Surrogate-model predictions

- HfZrO4 in Pc, Sr_Hf-V_Zr pair, an ordered alloy: ML-HSE06 (remark: shallow levels aren't counted) ε(0/-2) − E_V 1.47 eV
- alpha-quartz SiO2, Cd_Si-Y_Si pair: ML-estimated HSE06 (remark: shallow levels aren't counted) -1/-2 level relative to the VBM 3.15 eV
- monoclinic HfO2 in P21/c, In on the Hf sublattice with one Ag atom in place of a host Hf atom as its nearest neighbour: ML-predicted HSE06 (remark: shallow levels aren't counted) ε(0/-1) above the valence band maximum 0.85 eV
- SiGe, ordered as zinc blende (the real alloy is random), As on Si's site next to Pt on Ge's site: ML-HSE06 (remark: shallow levels aren't counted) transition level above valence band (+1/0) 0.34 eV
- 3C-SiC, substitutional F on the C sublattice beside B replacing a Si atom: ML-HSE06 (remark: shallow levels aren't counted) +1/0 level, VBM-referenced 1.76 eV
- monoclinic Ga2O3, Mo on the Ga site beside F at an O site: ML-HSE06 (remark: shallow levels aren't counted) transition level above valence band (+2/+1) 2.58 eV
- alpha-Al2O3 in R-3c, copper atom occupying an aluminum site paired with substitutional lanthanum on the aluminum sublattice: ML-HSE06 (remark: shallow levels aren't counted) transition level for +1/0 relative to the VBM 0.99 eV
- hexagonal La2O3 in P-3m1, Sb occupying one La site and a single H interstitial on neighbouring sites: ML-HSE06 (remark: shallow levels aren't counted) +3/+1 charge-state transition energy above the VBM 2.78 eV
- zinc-blende GaAs in F-43m, W-on-Ga substitution in the first coordination shell of a single Sn atom replacing Ga: surrogate HSE06 (remark: shallow levels aren't counted) +3/+2 charge-state transition energy above the VBM 0.09 eV
- rock-salt MgO, Zn substituting for Mg immediately neighbouring Na occupying one Mg site: ML-estimated HSE06 (remark: shallow levels aren't counted) transition level above valence band (0/-1) 1.44 eV
- cubic InP in F-43m, V_P-O_i complex: surrogate HSE06 (remark: shallow levels aren't counted) energy of the +1/-1 transition above the valence band top 1.17 eV
- monoclinic ZrO2, P on O's site next to a vacancy of O: ML-HSE06 (remark: shallow levels aren't counted) position of the +1/0 level above the VBM 4.27 eV
- quartz-type GeO2, nearest-neighbor pair of interstitial C and S at an O site: ML-HSE06 (remark: shallow levels aren't counted) energy of the +1/0 transition above the valence band top 3.17 eV
- zircon (ZrSiO4), nearest-neighbour configuration of the Fe_i defect and Ta on the Zr sublattice: estimated HSE06 (remark: shallow levels aren't counted) transition level above valence band (+4/+3) 0.9 eV
- hexagonal GaN, complex of C at a Ga site and Y at a Ga site: estimated HSE06 (remark: shallow levels aren't counted) ε(+2/+1) − E_V 0.35 eV
- cubic Sc2O3 in Ia-3, Al occupying one Sc site in the first coordination shell of Lu on the Sc sublattice: ML-estimated HSE06 (remark: shallow levels aren't counted) ε(0/-1) referenced to the valence band edge 5.58 eV